Estimated by a model fitted to DFT

With estimated r²SCAN+rVV10, we obtain for silicon disulfide (100) (Ibam) deposited on MgPdF6(01-12) (R-3) a work of separation of 0.22 J/m².